Formula & Space group & Method & ε″ (interband, 0.75 eV) \\
\hline
Ca$_2$Pt$_5$Ga$_4$ & #69 & ML-r2SCAN meta-GGA & 57 \\
HfMg$_4$Nb & #164 & ML-r2SCAN meta-GGA & 61 \\
SrPtSn2 & Cmmm & ML-r²SCAN+rVV10 & 23.0 \\
MgPd2PtGe2 & Pmc21 & ML-r2SCAN meta-GGA & 47.1 \\
Hf3Au4B2 & P63/mmc & ML-r2SCAN meta-GGA & 40.7 \\
La$_8$Ge$_5$S & #82 & ML-r2SCAN meta-GGA & 22.3 \\
Hf2Sc2N3 & C2/m & ML-r2SCAN meta-GGA & 31.1 \\
Ba2Ge3Si & Imm2 & ML-r2SCAN meta-GGA & 28.7 \\
Y$_3$Au$_4$Sn$_4$ & #71 & ML-r2SCAN meta-GGA & 28.2 \\
ZrGa$_5$In$_4$ & #123 & ML-r2SCAN meta-GGA & 110 \\
Ba8Au2Si & Cm & ML-r2SCAN meta-GGA & 31.3 \\
Ba$_3$Ni$_4$Sb$_4$ & #71 & ML-r²SCAN+rVV10 & 23.5 \\
La$_6$UAl$_5$Pt$_4$ & #71 & ML-r2SCAN meta-GGA & 48.0 \\
FeIrSc$_2$ & #65 & ML-r2SCAN meta-GGA & 40.1 \\
Ca$_2$FeIr$_4$Ge$_3$ & #115 & ML-r2SCAN meta-GGA & 38.2 \\
SrPd$_4$Al & #123 & ML-r2SCAN meta-GGA & 30.1 \\
SmPdGe$_2$ & #63 & ML-r2SCAN meta-GGA & 37.0 \\
IrFeO$_2$ & #139 & ML-r2SCAN meta-GGA & 15.1 \\
La$_2$Pd$_4$AuSb$_3$ & #115 & ML-r2SCAN meta-GGA & 35.3 \\
CaY$_2$Cr$_9$ & #71 & ML-r2SCAN meta-GGA & 29.6 \\
W10Zn3B3 & Fmm2 & ML-r2SCAN meta-GGA & 57 \\
Ca$_3$LaMg$_4$Ag$_4$ & #164 & ML-r2SCAN meta-GGA & 56 \\
Ba$_2$Mg$_4$InLi$_3$ & #115 & ML-r2SCAN meta-GGA & 50.0 \\
BaPrMg2 & Cmcm & ML-r2SCAN meta-GGA & 39.3 \\